A fitted model's guesses

[ML-DFT-r2SCAN] Ti₃Si₃N (R-3m), neutral N vacancy (V_{N}), N-rich: unrelaxed defect formation energy = 3.35 eV
[ML-r2SCAN+rVV10] SrHf₂SnN (P4/mmm): formation energy E_f calculated with spin–orbit coupling (SOC) = -0.85 eV per atom
[ML-DFT-r2SCAN] La₃Al₅O₁₂ garnet: first-moment Debye temperature = 770 K
[ML-r2SCAN + SOC] Cs₂ZnSiO₄ (Cmc2₁): CB spin splitting = 0.0 meV